Predictions of a model fitted to DFT for materials that may not exist

crystal & functional & result \\
\hline
Rb2ZnCl4(001)/Bi2OS2(001) junction & ML-r²SCAN+rVV10 with HSE06 band edges & ΔE_v (Rb2ZnCl4 relative to Bi2OS2) -2.33 eV \\
SrS(100)/BaZrO3(110) junction & ML-r²SCAN+rVV10 with HSE06 band edges & ΔE_v (SrS relative to BaZrO3) 1.56 eV \\
P3121 Se(10-10) on Pmc21 ScAlN2(100) [wurtzite (11-20)], fit 2 & ML-r²SCAN+rVV10 with HSE06 band edges & ΔE_v (Se relative to ScAlN2) 0.85 eV \\
PdS(101)/InF3(01-12) junction & ML-r²SCAN+rVV10 with HSE06 band edges & ΔE_v (PdS relative to InF3) 4.10 eV \\
ZnTe(111)B/Ca2ZnN2(110) junction & ML-r²SCAN+rVV10 with HSE06 band edges & ΔE_v (ZnTe relative to Ca2ZnN2) 0.34 eV \\
cubic C(110)/AgAlS2(101) junction & ML-r²SCAN+rVV10 with HSE06 band edges & ΔE_v (C relative to AgAlS2) -0.19 eV \\
Ia-3 Sc2O3(110) on Pm-3m SrTiO3(110) & ML-r²SCAN+rVV10 with HSE06 band edges & ΔE_v (Sc2O3 relative to SrTiO3) -0.24 eV \\
LaCuOS(102)/CaO2(001) junction & ML-r²SCAN+rVV10 with HSE06 band edges & ΔE_v (LaCuOS relative to CaO2) 2.34 eV \\
MgTiO3(01-12)/BeS(110) junction & ML-r²SCAN+rVV10 with HSE06 band edges & ΔE_v (MgTiO3 relative to BeS) -2.42 eV \\
SrWO4(101)/CaAl4O7(100) junction & ML-r²SCAN+rVV10 with HSE06 band edges & ΔE_v (SrWO4 relative to CaAl4O7) -0.39 eV \\
P6/mmm Li3N(11-20) on P3121 Te(10-10) & ML-r²SCAN+rVV10 with HSE06 band edges & ΔE_v (Li3N relative to Te) -0.66 eV \\
F-43m GaP(110) on R-3m SrCN2(01-12) & ML-r²SCAN+rVV10 with HSE06 band edges & ΔE_v (GaP relative to SrCN2) 2.08 eV \\